A fitted model's guesses for materials that may not exist (not calculations)

With ML-r2SCAN+rVV10, we obtain for the V (110)–B-ended ReB2 (0001) interface (remark: this method failed a lab check) a work of separation of 5.54 J/m².
With ML-r²SCAN, we obtain for Ga3InIr3Mg3Zr2 (space group C2/m, monoclinic) a shear modulus of 49.0 GPa.
Calculations on the (112) facet of Hf2RhV2 (space group I4/mmm, tetragonal) with ML-r²SCAN yield a work function of 3.77 eV.
Calculations on the F_S defect in Ba2CrNpS6 (space group C2/m, monoclinic) with ML-HSE (remark: further charges may be stable) yield a transition level above valence band (+1/0) of 1.02 eV.
With ML-r2SCAN, quasi-harmonic to first order, we obtain for C2RhSr2 (space group P-3m1, trigonal) a mean linear thermal expansion at 300 K by r2SCAN of 10.6 10⁻⁶/K.
Calculations on TiTa3Mn4 (space group P4/mmm) with ML-r²SCAN yield a predicted band gap of 0.00 eV.
With ML-r2SCAN+rVV10 with HSE06 band edges, we obtain for Pm-3m SrMg (100)/F-43m CdS (111)A (remark: this method failed a lab check) an electron barrier of -0.06 eV.
With ML-r²SCAN, we obtain for CuGeNa2O4 (space group P2/m, monoclinic) (at a temperature of 300 K) an isotopically pure lattice thermal conductivity of 8.8 W/(m K).
Calculations on amorphous magnesium boron oxynitride (B/(Mg+B) = 0.33, N/(N+O) = 0.32) with ML-r2SCAN+rVV10 (remark: a learned potential made the glass) yield a formation energy of -2.21 eV/atom.
Calculations on the (101) surface of KGaP4O12 (space group C2/m) with ML-r²SCAN yield a surface energy of 0.65 J/m2.
Calculations on I4/m Ba2CaWO6 (101) deposited on R-3c Al2O3 (01-12) with ML-r2SCAN+rVV10 with HSE06 band edges yield a valence offset (film less substrate) of 0.80 eV.
Calculations on the (100) facet of Al2GeO5 (space group Amm2, orthorhombic) with ML-r²SCAN yield an ionization potential of 7.47 eV.
With ML-r²SCAN, we obtain for Br2EuH2O2Sr (space group P-42m, tetragonal) an electron effective mass of 0.39 m_e.
With ML-r²SCAN, we obtain for MoTaW2 (space group R-3m, rhombohedral) a plasma frequency of 6.63 eV.
Calculations on P-4m2 Ga2AsP (001) [zincblende (100)] deposited on R-3c Al2O3 (11-23), fit 2 with ML-r2SCAN+rVV10 with HSE06 band edges yield a valence offset (film less substrate) of 3.33 eV.
Calculations on Li vacancy in NaLi3GeO4 (space group I41/a) with ML-r2SCAN with HSE06 band edges (remark: further charges may be stable) yield a transition level above valence band (0/-1) of 1.67 eV.
With ML-r2SCANh, we obtain for GaN2Sc (space group Pna21, orthorhombic) a formation energy of -1.26 eV/atom.
With ML-r2SCAN with HSE06 band edges, we obtain for the Si (001)/Hf5Si3 interface, with segregated H (remark: this method failed a lab check) an electron barrier of 0.29 eV.
With ML-r2SCAN+rVV10 with HSE06 band edges, we obtain for the CuPd (110)–zinc blende-type SiC (110) interface an electron barrier of 0.79 eV.
Calculations on the (010) facet of As2Cu2InLi4Sb (space group Fmmm, orthorhombic) with ML-r²SCAN yield a surface energy of 0.46 J/m2.
With ML-r2SCAN+rVV10, we obtain for monolayer BiOCl on Au(110) a unrelaxed work of separation of 0.44 J/m².
With ML-r2SCAN with HSE06 band edges, we obtain for LaCu2 on 4H-SiC(0001) (remark: this method failed a lab check) an electron barrier of 1.24 eV.
With ML-r2SCAN+rVV10, we obtain for a film of Fm-3m KCl (100) on Pm-3m LaCd (111) (remark: this method failed a lab check) a work of separation of 0.53 J/m².
Calculations on P7PtN2 (space group P41212) with ML-r²SCAN yield a predicted band gap of 0.04 eV.
Calculations on the (103) facet of Al8V (space group I4/mmm, tetragonal) with ML-r²SCAN yield a surface energy of 1.11 J/m2.
With ML-r²SCAN, we obtain for the (151) surface of Ca6Dy4P6Se3 (space group C2/m) (remark: 4f levels left out) an ionization potential of 4.05 eV.
Calculations on amorphous Fe66B14Si20 with ML-r²SCAN (remark: a learned potential made the glass; the modulus is about 15% above a fully relaxed glass's) yield a Young's modulus of 174 GPa.
Calculations on UI2Cl2 (space group C2/c) with ML-r2SCAN+rVV10 yield an electron effective mass of 10.0 m_e.
With ML-r²SCAN, we obtain for Sr3F2In2O5 (space group I213) a shear modulus of 32.6 GPa.
Calculations on the (023) facet of GeHgRb2 (space group Cmcm, orthorhombic) with ML-r²SCAN yield an ionization potential of 1.90 eV.
Calculations on Al4Cl16ThTi (space group C2/m, monoclinic) with ML-r2SCAN+U+rVV10 yield a hole mass of 39 m_e.
With ML-r2SCAN+rVV10, we obtain for C7H5BrN2 (space group P21/c, monoclinic) a predicted band gap of 2.90 eV.